Machine-learning estimates, not calculations

compound	method	remark	ideal work of separation [J/m^2]
CuAu(101) on Li2SiO3(100)	ML-r²SCAN+rVV10	this method failed a lab check: a work of adhesion's change between two substrates	0.49
C2/m TaSb2(001) on I41md TaP(103)	ML-r²SCAN+rVV10	-	2.73
Fd-3m LuRh2(100)/I4_1md NbP(001) interface	ML-r²SCAN+rVV10	-	4.3
Pnma Pt2Ge3(100)/F-43m SiC(110) interface	ML-r²SCAN+rVV10	this method failed a lab check: work of separation	2.62
F-43m ScPtSb(100)/I4/mcm TlInTe2(211) interface	ML-r²SCAN+rVV10	-	1.02
P6_3/mmc MnSb(10-10)/I4/mmm Hf3Te2(001) interface	ML-r²SCAN+rVV10	-	0.29
Fd-3m LaNi2(111)/P6/mmm TiB2(10-11) interface	ML-r²SCAN+rVV10	-	2.74
I41/amd WB(001) on P4/mcc NbTe4(100)	ML-r²SCAN+rVV10	-	1.1
Ga(010) on Si-terminated Mo5Si3(110)	ML-r²SCAN+rVV10	this method has passed no lab check, and failed one on pairs that react	1.96
Sb(0001) on MoC(10−10)	ML-r²SCAN+rVV10	this method has passed no lab check, and failed one on pairs that react	0.99
I4/mcm Mo5Si3(101)/Pnnm FeP2(010) interface	ML-r²SCAN+rVV10	this method failed a lab check: work of separation	3.6
Pm-3m VTc(110)/Fm-3m CoSi2(110) interface	ML-r²SCAN+rVV10	-	4.72
I4/mmm HfH2(101)/I-42d ZnCN2(110) interface	ML-r²SCAN+rVV10	this method failed a lab check: work of separation	0.92
Imma Zn2SnO4(001) [spinel (100)]/F-43m InAs(100) interface	ML-r²SCAN+rVV10	-	1.48
Cmcm NiB(010) on P63/mmc SrAgP(10-12)	ML-r²SCAN+rVV10	this method failed a lab check: work of separation	1.72
P-62m Pd2Si(0001)/Pm-3m ScPt3(111) interface	ML-r²SCAN+rVV10	-	3.33
Pnma CaTiO3(010) on I4/mmm Sr2ZnN2(001)	ML-r²SCAN+rVV10	-	3.04
Im-3m Cr(110)/R-3m KYS2(0001) interface	ML-r²SCAN+rVV10	this method failed a lab check: work of separation	0.33
I4_1/amd Sn(110)/Fm-3m CoSi2(111) interface	ML-r²SCAN+rVV10	-	1.82
P4132 Mo3Al2C(100) on Pm-3m RbCaF3(100)	ML-r²SCAN+rVV10	this method failed a lab check: work of separation	1.12
Pnma Ni2Si(100)/P4/mbm RbAlF4(001) interface	ML-r²SCAN+rVV10	this method failed a lab check: work of separation	0.26
V(110) on Ni2B(112)	ML-r²SCAN+rVV10	this method has passed no lab check, and failed one on pairs that react	5.41
Pb(111) on Mo2B(101)	ML-r²SCAN+rVV10	this method has passed no lab check, and failed one on pairs that react	2.31
C2/m NbTe2(20-1)/Im-3m Mo(100) interface	ML-r²SCAN+rVV10	-	2.35
Pm-3m Ni3Ge(100)/Pnma SrRuO3(010) interface	ML-r²SCAN+rVV10	-	3.73
Pt(001) on IrSi(011)	ML-r²SCAN+rVV10	this method has passed no lab check, and failed one on pairs that react	3.98